# Properties predicted by machine learning for known or invented materials (not calculations)

Task: estimate the ML model of a dielectric-dependent hybrid with spin–orbit coupling result for the junction between LaScO$_3$ and Sr$_{0.5}$Ca$_{0.5}$Zr$_{0.75}$Ti$_{0.25}$O$_3$ on LaScO$_3$(001) (remark: this method failed a lab check).
Answer: ΔE$_v$ (LaScO$_3$ relative to Sr$_{0.5}$Ca$_{0.5}$Zr$_{0.75}$Ti$_{0.25}$O$_3$) 0.31 eV

Q: What does ML-r²SCAN give for amorphous 50.7SiO$_2$-22.4Ga$_2$O$_3$-14.9Nb$_2$O$_5$-11.9Y$_2$O$_3$ (mol%) (remark: a learned potential made the glass)?
A: The DC dielectric constant is 10.4.

Task: estimate the ML-r2SCAN+rVV10 result for CaTlCsSi$_4$O$_{10}$ in P$\bar{1}$, #2.
Answer: ΔE$_f$ -2.89 eV per atom

Q: What does an ML model of the study of a defect (r2SCAN, against HSE06's band edges) give for interstitial H in Mg3As2 in Ia-3 (remark: further charges may be stable)?
A: The defect formation energy (DFE) with E$_F$ at the center of the band gap, under defect-favoring growth conditions is 1.57 eV.

Task: estimate the ML-r²SCAN result for Sr2HIO6 in P1.
Answer: ΔE$_f$ -1.76 eV per atom

Q: What does ML-r²SCAN give for Pd2YGe2 in I4/mmm?
A: The ΔE$_f$ is -0.84 eV per atom.

Q: What does ML-r²SCAN give for a (11$\bar{2}$0)-oriented SrBa$_2$H$_6$ surface in P$\bar{3}$m1, #164 (from the bulk band edges)?
A: The ionization potential is 4.40 eV.

Q: What does ML-r²SCAN give for RuYO$_4$ in Pc, #7?
A: The effective hole mass is 7.3 m0.

Q: What does ML-HSE06 on a learned potential's paths give for migration of the aluminum interstitial in ordered Ga$_{0.25}$Al$_{0.75}$P in P$\bar{4}$3m, #215 (ion charge: 3, path: the easiest)?
A: The activation barrier for hopping is 1.45 eV.

Q: What does ML-HSE06 give for Sn$_2$BiEuSr$_2$Na$_3$ in Amm2, #38?
A: The predicted energy band gap is 0.41 eV.

Task: estimate the ML-r2SCAN+rVV10 result for CaHf$_4$Sn$_3$As$_3$Pb$_5$ in C2/m, #12.
Answer: shear modulus 32.8 GPa

Q: What does ML-HSE06 with spin–orbit coupling give for the junction between ZnO and InAlN (In content 18.75%) on AlN(0001) (remark: this method failed a lab check)?
A: The ΔE$_c$ (In$_{0.1875}$Al$_{0.8125}$N relative to ZnO) is 0.67 eV.